Machine-learning estimates, not calculations

* monoclinic HfO2, I on O's site next to Se on O's site: ML-HSE06 (remark: shallow levels aren't counted) ε(+5/+3) above the valence band maximum 0.98 eV
* rhombohedral perovskite LaAlO3, Hf_Al-Co_i complex: surrogate HSE06 (remark: shallow levels aren't counted) +3/+2 thermodynamic level (from VBM) 2.3 eV